ML estimates for materials that may not exist:

BiBO$_3$ (#62), (100) surface by ML-r2SCAN meta-GGA => surface formation energy 0.46 J/m²
amorphous Si81P10C9 oxide by ML-r2SCAN meta-GGA (remark: a learned potential made the glass) => dielectric constant κ (static) 3.85
K3La(PO4)2 (P21/m) by ML-r2SCAN+rVV10 => shear modulus 29.7 GPa
Mg5B4O2N3 (P-4m2) by ML-r2SCAN meta-GGA => shear modulus 127 GPa
Pb$_4$SiS$_5$ (#36) by ML-r2SCAN meta-GGA => predicted band-gap energy 1.32 eV
cubic Li$_2$AgSb (110)/TiO$_2$ (110) (P4$_2$/mnm) junction by ML-r2SCAN+rVV10 with HSE06 band edges => hole barrier from Li$_2$AgSb into TiO$_2$ 3.54 eV
Sr2InSbAs (P21/m) by ML-r2SCAN+rVV10 => Drude plasma energy ħΩ_p 2.36 eV
Zr$_2$SnP (#160) by ML-r2SCAN meta-GGA => shear modulus 55 GPa
Cs$_3$AlO$_3$ (#12), (11$\bar{1}$) surface by ML-r2SCAN meta-GGA => surface formation energy 0.23 J/m²
MgIr$_2$Al (#132) by ML-r2SCAN meta-GGA => predicted band-gap energy 0.00 eV
amorphous Ta$_{0.7}$Be$_{0.3}$O$_{2.05}$/MoTe$_2$ monolayer by ML-r2SCAN with hybrid band edges (remark: a learned potential made the glass; this method failed a lab check) => ΔE$_c$ (barrier for electrons) 0.76 eV
LaMo$_2$O$_6$ (#7) by ML-HSE06 hybrid DFT => electronic part of the relative permittivity (ε$_{el}$) 6.85
Y$_8$Sc$_7$SbO$_{24}$ (#2) by ML-r2SCAN meta-GGA => r2SCAN electronic dielectric constant 4.56
CaYCuAg (#216) by ML-r2SCAN meta-GGA => formation enthalpy -0.17 eV/atom
CoSi$_2$ (111)–Bi$_2$Se$_3$ monolayer interface by ML-r2SCAN+rVV10 => work of separation without relaxation 0.40 J/m²
Si$_{0.64}$Al$_{0.36}$O$_{1.087}$N$_{0.488}$ glass by ML-r2SCAN+rVV10 (remark: a learned potential made the glass) => E-modulus 142 GPa
UFe2Pt2 (I4/mmm, no. 139) by ML-r2SCAN meta-GGA (remark: without LO-TO splitting) => ω$_{max}$(Γ) 237 cm⁻¹
Zr$_2$TcCd (#225), (331) surface by ML-r2SCAN meta-GGA => work function 3.94 eV
Ta$_2$Ti$_4$SbN (#36), point defect V$_\text{Sb}^{0}$, Sb-rich by ML-r2SCAN meta-GGA => formation enthalpy 3.98 eV
Th$_2$Cu$_3$Te$_3$Rh$_9$O$_{24}$ (#147) by ML-r2SCAN meta-GGA => shear modulus 54 GPa
junction between AlGaAs (Al fraction 0.0625) and Ge on GaAs(001) by ML-HSE06 with spin–orbit coupling (remark: this method failed a lab check) => hole barrier from Al$_{0.0625}$Ga$_{0.9375}$As into Ge -0.61 eV
Ti$_2$Si$_4$W$_2$Au (#14) by ML-r2SCAN meta-GGA => predicted band-gap energy 0.00 eV
film of CoFe on amorphous ZrO$_2$ by ML-r2SCAN meta-GGA (remark: a learned potential made the glass) => ideal work of separation with unrelaxed surfaces 2.16 J/m²
Pb(N$_3$)Cl (#11) by ML-r2SCAN+rVV10 => shear modulus 17.3 GPa
HfTa$_2$Co$_2$CuInSnGe (#156) by ML-r2SCAN meta-GGA => bulk modulus K 164 GPa
benitoite-type BaTiSi$_3$O$_9$ (0001)/rhombohedral Bi$_2$Se$_3$ (0001) junction by ML-r2SCAN+rVV10 with HSE06 band edges => hole barrier from BaTiSi$_3$O$_9$ into Bi$_2$Se$_3$ -2.35 eV
Ni4In2LiRuO12 (C2) by ML-r2SCAN meta-GGA => shear modulus 70 GPa
Rb$_2$Ta$_3$Br$_9$ (#12), (11$\bar{2}$) surface by ML-r2SCAN meta-GGA => surface formation energy 0.08 J/m²
Ge$_{26}$H$_{22}$Cl$_4$O$_6$ (#2) by ML-r2SCAN+rVV10 => average electron effective mass 0.98 m_0
Ag$_3$AlF$_6$ (#69) by ML-r2SCAN meta-GGA => predicted band-gap energy 1.55 eV
junction between BaZrO$_3$ and SrZr$_{0.75}$Sn$_{0.25}$O$_3$ on SrZr$_{0.75}$Sn$_{0.25}$O$_3$(001) by an ML model of a dielectric-dependent hybrid with spin–orbit coupling (remark: this method failed a lab check) => electron barrier from BaZrO$_3$ into SrZr$_{0.75}$Sn$_{0.25}$O$_3$ 0.84 eV
Nd$_2$Co$_2$SiC (#71), (130) surface by ML-RPBE => adsorption energy of atomic chlorine at the GGA-RPBE level -2.31 eV